These notes report only estimates from a machine-learned model of what the named methods would give, not calculations or measurements. Some random noise has been added.

According to ML-estimated HSE06, the complex binding energy (sum of the two neutral formation energies minus that of the neutral pair) for Ag on the Zn sublattice and an empty Ga lattice site in adjacent positions in the crystalline InGaZnO4, with Ga and Zn ordered in rows lattice equals about 1.1 eV.
For the bulk-to-interface segregation energy of a single Pt interstitial placed at the HfGe (FeB type)-on-Si(001) interface (remark: an idealized interface), ML-estimated r2SCAN yields -3.4 eV.
The table lists the ML-estimated r2SCAN best-site segregation energy for the B interstitial at the interface that Si(001) forms with amorphous Ga0.7La0.3O1.5 (remark: an idealized interface; a learned potential made the glass) as -3.03 eV.
For the Mg_Ge substitutional defect at the junction of Yb and Ge(111) (remark: an idealized interface), we find the ML-estimated r2SCAN interfacial segregation energy to be -0.8 eV.
Density functional theory with ML-estimated HSE06 puts the binding energy (separated minus paired, all defects neutral) for the defect formed when a vacancy left by a missing Zn atom captures an extra Mo atom between lattice sites in ZnS (F-43m) at 6.0 eV.
The pair dissociation energy (energy needed to split the neutral pair into isolated neutral defects) for the nearest-neighbour configuration of substitutional Li and Li on a host lattice site in silicon, according to ML-estimated HSE06, is about 2.0 eV.
Note that the ML-estimated HSE06 neutral-state binding energy for a complex of an extra vanadium atom between lattice sites and Na occupying one Ga site at nearest-neighbour separation in zinc-blende GaSb is about 2.01 eV.
Within the ML-estimated r2SCAN+rVV10 approximation, the work of separation (relaxed separated slabs minus the joined interface, per unit area, with the impurity on its preferred side) for the In(101)/HfO2(100) (polar orthorhombic hafnia structure) interface with P at 0.75 monolayer coverage (remark: this method failed a lab check: a work of adhesion's change between two substrates) takes the value 0.6 J/m².
